The numbers that follow are not calculations or measurements: all are machine-learned estimates of what the specified method would give. Some random noise has been added.

For the segregation energy (negative when the best interface site is more stable than a site inside the semiconductor) of an extra molybdenum atom between lattice sites at the boundary between silicon (001) and a film of Hf3Si2 (remark: an idealized interface), estimated r2SCAN meta-GGA yields about -2.51 eV.
With the estimated r2SCAN meta-GGA functional, the dopant segregation energy (positive if the dopant prefers the semiconductor interior to every interface site) for the Zr5Ge3 (Mn5Si3 type)/silicon (110) interface with the Co_i defect (remark: an idealized interface) works out to -2.3 eV.
Next is bismuth on germanium (111) with ruthenium at an interstitial site at the interface (remark: an idealized interface), where estimated r2SCAN meta-GGA puts the solute segregation energy (energy with the dopant at its preferred interface site less that with it in the semiconductor) at -1.4 eV.
The estimated r2SCAN meta-GGA result for the energy of segregation (dopant at the optimal interface site minus dopant in the semiconductor) of arsenic occupying one Ge site in the interfacial region of platinum (fcc)/germanium (111) (remark: an idealized interface) is -1.14 eV.
Estimated r2SCAN meta-GGA puts the bulk-to-interface segregation energy for Pt3Si on germanium (001) with carbon at an interstitial site at the interface (remark: an idealized interface) at -1.9 eV.
For sulfur occupying one Si site sitting between the vanadium digermanide film and the SiGe (001) surface (remark: an idealized interface), the dopant segregation energy at the estimated r2SCAN meta-GGA level of theory is -2.2 eV.
For the Se_Ge substitutional defect at the interface between Hf3Ge2 and germanium (110) (remark: an idealized interface), the estimated r2SCAN meta-GGA bulk-to-interface segregation energy is about -2.22 eV.
